Estimates from a network trained on simulations for real and hypothetical materials

Task: estimate the ML-DFT (r2SCAN) result for Li2Sc3Al6Zn7Pt3 [P4mm].
Answer: solar absorptance of an opaque sample 36.7 %

Q: What does ML-DFT (r2SCAN) give for tetragonal Mn3Pt [P-4m2]?
A: The solar absorptance of an opaque sample is 45.5 %.

Q: What does ML-DFT (r2SCAN) give for NiTe2Ir3PtRh [P21/m]?
A: The solar absorptance of an opaque sample is 37.7 %.

Q: What does ML-DFT (r2SCAN) give for monoclinic BiGa2O6Sr [C2/c]?
A: The solar absorptance of an opaque sample is 83.8 %.